Estimates for ideal, clean interfaces

Task: estimate the ML-r2SCAN+rVV10 result for R3̄m PtTe(0001) deposited on P2/c YTaO₄(010) (remark: this method failed a lab check: work of separation).
Answer: W_sep 0.41 J m⁻²

Q: What does ML-r2SCAN+rVV10 give for Fm-3m NiSi2(110) on Cmcm YSi(010)?
A: The W_sep is 2.13 J m⁻².